Estimated by a model fitted to DFT

compound	theory	remark	result
LaOCl(001) (matlockite structure) covered by Y(0001)	ML-r2SCAN+rVV10	this method failed a lab check: a work of adhesion's change between two substrates	ideal work of separation (W_sep) 0.76 J/m^2
cubic Mo3Ge(100) deposited on antifluorite Na2Te(110)	ML-r2SCAN+rVV10	this method failed a lab check: work of separation	separation work 1.23 J/m^2
IrO2(100) (rutile structure) covered by Na(110)	ML-r2SCAN+rVV10	this method has passed no lab check, and failed one on pairs that react	ideal work of separation (W_sep) 2.31 J/m^2
WSi-terminated W5Si3(110) (W5Si3 structure) covered by Zn(0001)	ML-r2SCAN+rVV10	this method has passed no lab check, and failed one on pairs that react	ideal work of separation (W_sep) 3.1 J/m^2
hexagonal CuS(0001) deposited on trigonal MgAl2C2(10-11)	ML-r2SCAN+rVV10	this method failed a lab check: work of separation	separation work 1.52 J/m^2
tetragonal Ti5Te4(100) deposited on hexagonal MgB2(0001)	ML-r2SCAN+rVV10	-	separation work 1.97 J/m^2
hexagonal Ta2GaC(0001) deposited on hexagonal close-packed Lu(10-10)	ML-r2SCAN+rVV10	-	separation work 4.04 J/m^2
cubic LuPd(110) deposited on cubic Cu3Au(111)	ML-r2SCAN+rVV10	-	separation work 2.95 J/m^2
tetragonal Sn(100) deposited on hexagonal Nd2O3(0001)	ML-r2SCAN+rVV10	this method failed a lab check: work of separation	separation work 0.64 J/m^2
P63/mmc Ti3Al(10-10) on Cmcm BaPd(010)	ML-r2SCAN+rVV10	-	separation work 1.87 J/m^2
TiSi2(010) (Cmcm) deposited on spinel MgSc2S4(100)	ML-r2SCAN+rVV10	this method failed a lab check: work of separation	separation work 1.24 J/m^2
P4/mmm NbIr(101) on P-31m SrSb2O6(10-11)	ML-r2SCAN+rVV10	this method failed a lab check: work of separation	separation work 2.74 J/m^2
C49 ZrSi2(010) deposited on hexagonal Ta2GaC(0001)	ML-r2SCAN+rVV10	-	separation work 5.27 J/m^2
tetragonal Ba2ZrO4(001) deposited on tetragonal Sr2TiO4(001)	ML-r2SCAN+rVV10	-	separation work 0.68 J/m^2
orthorhombic HfSi2(021) deposited on orthorhombic PdSi(011)	ML-r2SCAN+rVV10	-	separation work 2.09 J/m^2
tetragonal SnO2(110) deposited on cubic Li2AgSb(100)	ML-r2SCAN+rVV10	-	separation work 1.8 J/m^2
I4/mmm TaNi2(001) on Pnma SrNbO3(101)	ML-r2SCAN+rVV10	-	separation work 2.48 J/m^2
P-3m1 CaI2(0001) on Fm-3m CaF2(110)	ML-r2SCAN+rVV10	-	separation work 0.21 J/m^2
body-centered cubic Mo(110) deposited on rhombohedral YOF(01-12)	ML-r2SCAN+rVV10	this method failed a lab check: work of separation	separation work 1.27 J/m^2
P-6m2 LiPd(10-11) on P63/mmc Hf(10-10)	ML-r2SCAN+rVV10	-	separation work 3.16 J/m^2
cubic Fe(110) deposited on NaCl-type LiH(100)	ML-r2SCAN+rVV10	this method failed a lab check: work of separation	separation work 1.34 J/m^2
cubic InP(110) deposited on rhombohedral CuAlO2(01-12)	ML-r2SCAN+rVV10	-	separation work 0.83 J/m^2
Fm-3m CaO(100) on R-3m KNdTe2(10-11)	ML-r2SCAN+rVV10	-	separation work 0.31 J/m^2
orthorhombic Cu2GeTe3(121) deposited on trigonal BaSb2O6(11-20)	ML-r2SCAN+rVV10	this method failed a lab check: work of separation	separation work 1.05 J/m^2
TiSi2(010) (Fddd) deposited on tetragonal Pt3Ge(101)	ML-r2SCAN+rVV10	-	separation work 3.68 J/m^2
Pb(111) on ZrSi2(001) (C49 structure)	ML-r2SCAN+rVV10	this method has passed no lab check, and failed one on pairs that react	ideal work of separation (W_sep) 1.25 J/m^2
body-centered cubic K(111) deposited on tetragonal WSi2(110)	ML-r2SCAN+rVV10	-	separation work 1.25 J/m^2
α-Al(100) deposited on perovskite Ti3AlN(100)	ML-r2SCAN+rVV10	-	separation work 3.08 J/m^2
rhombohedral MoS2(0001) deposited on chalcopyrite CuInTe2(103)	ML-r2SCAN+rVV10	-	separation work 0.19 J/m^2
cubic RuAl(100) deposited on tetragonal SnO2(110)	ML-r2SCAN+rVV10	this method failed a lab check: work of separation	separation work 2.35 J/m^2
cubic NbC(100) deposited on β-MoTe2(001)	ML-r2SCAN+rVV10	-	separation work 0.83 J/m^2
β-Ta2N(0001) deposited on orthorhombic InS(010)	ML-r2SCAN+rVV10	this method failed a lab check: work of separation	separation work 3.74 J/m^2